Neural-network predictions for known or invented materials:

Compound	Space group	System	Theory	Remark	Result
Ga2GeI8	No. 12	Li at the Ga position (Li_Ga)	an ML model of the study of a defect (r2SCAN+rVV10, against HSE06's band edges, with one trapped carrier's self-interaction removed)	further charges may be stable	ΔH_f of the defect at E_F = E_VBM + E_g/2 in its most favorable growth limit 0.80 eV
DyPS4	I41/acd	N on S's site, in the growth that favours it most	ML-r2SCAN with HSE06 band edges	further charges may be stable	ΔH_f (E_F = E_VBM + E_g/2) 1.43 eV
CaO3Si	No. 14	interstitial H atom (H_i)	an ML model of the study of a defect (r2SCAN, against HSE06's band edges)	further charges may be stable	ΔH_f of the defect at E_F = E_VBM + E_g/2 in its most favorable growth limit 1.08 eV
BBiS4Sn	No. 4	native S interstitial (S_i), at the chemical potential limit most favorable to the defect	ML-r2SCAN+rVV10 with HSE06 band edges	further charges may be stable	ΔH_f (E_F = E_VBM + E_g/2) 1.11 eV
Ca2LaNbO6	R3	Mo on Nb's site, in the growth that favours it most	ML-r2SCAN with HSE06 band edges	further charges may be stable	ΔH_f (E_F = E_VBM + E_g/2) -0.57 eV
B36Be3CSi9	No. 160	missing C atom (v_C), at the chemical potential limit most favorable to the defect	ML-r2SCAN with HSE06 band edges	further charges may be stable	ΔH_f (E_F = E_VBM + E_g/2) 2.59 eV
BaO6SbTa	No. 163	native O interstitial (O_i), at the chemical potential limit most favorable to the defect	ML-r2SCAN with HSE06 band edges	further charges may be stable	ΔH_f (E_F = E_VBM + E_g/2) 2.21 eV
BaAl2O4	P6322	N on O's site	an ML model of the study of a defect (r2SCAN, against HSE06's band edges)	further charges may be stable	ΔH_f of the defect at E_F = E_VBM + E_g/2 in its most favorable growth limit 2.21 eV
AlCuO2	No. 166	C at the O position (C_O), at the chemical potential limit most favorable to the defect	ML-r2SCAN with HSE06 band edges	further charges may be stable	ΔH_f (E_F = E_VBM + E_g/2) 7.12 eV
CsNaThO3	P21/m	Pm on Na's site	an ML model of the study of a defect (r2SCAN, against HSE06's band edges)	further charges may be stable	ΔH_f of the defect at E_F = E_VBM + E_g/2 in its most favorable growth limit -0.71 eV
Cl6Na2Pt	No. 225	missing Na atom (v_Na), at the chemical potential limit most favorable to the defect	ML-r2SCAN+rVV10 with HSE06 band edges	further charges may be stable	ΔH_f (E_F = E_VBM + E_g/2) 1.34 eV
GeSn2	No. 138	native Sn interstitial (Sn_i), at the chemical potential limit most favorable to the defect	ML-r2SCAN with HSE06 band edges	further charges may be stable	ΔH_f (E_F = E_VBM + E_g/2) 2.14 eV
MgMnSb2As4	I-4	Mn on Mg's site, in the growth that favours it most	ML-r2SCAN+rVV10 with HSE06 band edges	further charges may be stable	ΔH_f (E_F = E_VBM + E_g/2) 0.04 eV
Al2P2SZn	No. 156	missing Al atom (v_Al), at the chemical potential limit most favorable to the defect	ML-r2SCAN+rVV10 with HSE06 band edges	further charges may be stable	ΔH_f (E_F = E_VBM + E_g/2) 3.43 eV
GeO8Si3	No. 154	interstitial N atom (N_i)	an ML model of the study of a defect (r2SCAN, against HSE06's band edges)	further charges may be stable	ΔH_f of the defect at E_F = E_VBM + E_g/2 in its most favorable growth limit 5.29 eV
InB3O6	P-1	B on In's site, in the growth that favours it most	ML-r2SCAN with HSE06 band edges	further charges may be stable	ΔH_f (E_F = E_VBM + E_g/2) 1.60 eV
Ca2SiO4	Pnma	Al on Si's site, in the growth that favours it most	ML-r2SCAN with HSE06 band edges	further charges may be stable	ΔH_f (E_F = E_VBM + E_g/2) 0.04 eV
Bi4(P2Se6)3	P-1	interstitial H, in the growth that favours it most	ML-r2SCAN+rVV10 with HSE06 band edges	further charges may be stable	ΔH_f (E_F = E_VBM + E_g/2) 1.12 eV
B6Ba6O18SrZr	No. 148	Sb at the Zr position (Sb_Zr), at the chemical potential limit most favorable to the defect	ML-r2SCAN with HSE06 band edges	further charges may be stable	ΔH_f (E_F = E_VBM + E_g/2) 0.08 eV
Ba3Lu2O6	No. 64	K at the Ba position (K_Ba)	an ML model of the study of a defect (r2SCAN, against HSE06's band edges)	further charges may be stable	ΔH_f of the defect at E_F = E_VBM + E_g/2 in its most favorable growth limit -0.61 eV
CrMg2P4Sb2Si2	No. 24	interstitial H atom (H_i)	an ML model of the study of a defect (r2SCAN, against HSE06's band edges)	further charges may be stable	ΔH_f of the defect at E_F = E_VBM + E_g/2 in its most favorable growth limit 1.15 eV
BaSe	No. 225	N at the Se position (N_Se), at the chemical potential limit most favorable to the defect	ML-r2SCAN+rVV10 with HSE06 band edges	further charges may be stable	ΔH_f (E_F = E_VBM + E_g/2) 1.84 eV
NaPrTe2	No. 227	N at the Te position (N_Te), at the chemical potential limit most favorable to the defect	ML-r2SCAN+rVV10 with HSE06 band edges	further charges may be stable	ΔH_f (E_F = E_VBM + E_g/2) 1.42 eV
AsAuGe	No. 5	C at the As position (C_As), at the chemical potential limit most favorable to the defect	ML-r2SCAN with HSE06 band edges	further charges may be stable	ΔH_f (E_F = E_VBM + E_g/2) 3.11 eV